Machine-learning estimates, not calculations

| Formula | Space group | System | Method | Remark | Result |
|---|---|---|---|---|---|
| monoclinic HfO2 | P21/c | one Si atom in place of a host O atom as a nearest neighbour of an empty Hf lattice site | ML-estimated HSE06 | shallow levels aren't counted | ε(+4/+2) above the valence band maximum 2.03 eV |
| 4H-SiC | - | gold on the carbon site next to boron in place of one carbon atom | surrogate HSE06 | shallow levels aren't counted | transition level above valence band (-1/-2) 2 eV |
| theta-Al2O3 | - | vacant O site beside C in place of one Al atom | ML-estimated HSE06 | shallow levels aren't counted | transition level above valence band (-3/-4) 6.49 eV |
| beta-Si3N4 | - | C substituting for Si and C on the Si sublattice side by side | estimated HSE06 | shallow levels aren't counted | E(+1/0) − E_VBM 1.32 eV |
| bixbyite In2O3 | - | complex of substitutional Re on the In site and one Sn atom in place of a host In atom at nearest-neighbour separation | ML-estimated HSE06 | shallow levels aren't counted | +3/+2 ionization level above the VBM 2.02 eV |
| monoclinic ZrO2 | - | Ag on the Zr site next to a Sr atom occupying a Zr site | ML-predicted HSE06 | shallow levels aren't counted | energy of the -3/-4 transition above the valence band top 2.48 eV |
| α-quartz SiO2 | - | one Cd atom in place of a host Si atom immediately neighbouring the F-on-O substitution | surrogate HSE06 | shallow levels aren't counted | 0/-1 ionization level above the VBM 1.68 eV |
| Si (elemental silicon) | - | interstitial H atom next to an interstitial vanadium atom | ML-predicted HSE06 | shallow levels aren't counted | E(0/+) - E_VBM 0.65 eV |